Surrogate-model predictions

1. orthorhombic YCrO3(100) on cubic GaP(110): estimated r2SCAN+rVV10 interfacial work of separation 1.65 J m⁻²
2. cubic Cr3Si(111) on cubic GaN(100): estimated r2SCAN+rVV10 (remark: this method failed a lab check: work of separation) interfacial work of separation 4.7 J m⁻²
3. Ni(001) deposited on HfN(110): estimated r2SCAN+rVV10 (remark: this method has passed no lab check, and failed one on pairs that react) interfacial work of separation 4.02 J m⁻²
4. cubic RbI(100) on cubic BN(100): estimated r2SCAN+rVV10 interfacial work of separation 0.33 J m⁻²
5. orthorhombic NbB(010) on cubic Ta(100): estimated r2SCAN+rVV10 interfacial work of separation 6.89 J m⁻²
6. hexagonal MgB2(10-11) on tetragonal Ta2Ni(110): estimated r2SCAN+rVV10 interfacial work of separation 4.68 J m⁻²
7. cubic Al(111) on cubic PdAs2(100): estimated r2SCAN+rVV10 interfacial work of separation 1.63 J m⁻²
8. cubic ScAl3(111) on tetragonal NbRu(101): estimated r2SCAN+rVV10 interfacial work of separation 3.57 J m⁻²
9. orthorhombic Cr3C(001) on orthorhombic BaBr2(101): estimated r2SCAN+rVV10 (remark: this method failed a lab check: work of separation) interfacial work of separation 0.91 J m⁻²
10. Pm-3m Pd3Sn(110) on Pm-3m YPt3(110): estimated r2SCAN+rVV10 interfacial work of separation 4.16 J m⁻²
11. rhombohedral RbIO3(11-20) on tetragonal MgSb2O6(100): estimated r2SCAN+rVV10 interfacial work of separation 0.87 J m⁻²
12. hexagonal Ti(10-10) on orthorhombic As2SO6(001): estimated r2SCAN+rVV10 (remark: this method failed a lab check: work of separation) interfacial work of separation 4.57 J m⁻²
13. Fd-3m Bi2Sn2O7(110) on I-42m Cu2HgGeS4(110): estimated r2SCAN+rVV10 interfacial work of separation 0.54 J m⁻²
14. tetragonal Ti4O5(001) on cubic MgPd(110): estimated r2SCAN+rVV10 interfacial work of separation 1.68 J m⁻²
15. Cmcm NiB(110) on Pnma CoB(210): estimated r2SCAN+rVV10 interfacial work of separation 3.6 J m⁻²
16. cubic NbO(110) on cubic Ag(100): estimated r2SCAN+rVV10 interfacial work of separation 1.38 J m⁻²
17. hexagonal Hf(0001) on cubic Ta(100): estimated r2SCAN+rVV10 interfacial work of separation 4.04 J m⁻²
18. orthorhombic NiSi(001) on cubic TbMg(100): estimated r2SCAN+rVV10 interfacial work of separation 3.36 J m⁻²
19. hexagonal Ho(10-11) on cubic CaF2(111): estimated r2SCAN+rVV10 (remark: this method failed a lab check: work of separation) interfacial work of separation 0.81 J m⁻²
20. cubic PbSe(110) on orthorhombic Sr2SnS4(100): estimated r2SCAN+rVV10 interfacial work of separation 0.65 J m⁻²
21. cubic RuAl(110) on monoclinic Nb2Se3(10-1): estimated r2SCAN+rVV10 interfacial work of separation 1.69 J m⁻²
22. cubic FeNi3(110) on tetragonal Ni3P(110): estimated r2SCAN+rVV10 interfacial work of separation 3.47 J m⁻²
23. cubic LaMg(110) on rhombohedral LaCuO3(11-20): estimated r2SCAN+rVV10 interfacial work of separation 7.98 J m⁻²
24. cubic LaTe(100) on hexagonal Mo2GaC(10-12): estimated r2SCAN+rVV10 interfacial work of separation 2.02 J m⁻²